Machine-learning estimates, not calculations

Formula, System, Theory, Binding energy (positive if they attract) (Fermi level at the valence band's top) [eV]
Si, Fe–N complex (Fe_i–N_Si), estimated HSE06, 0.55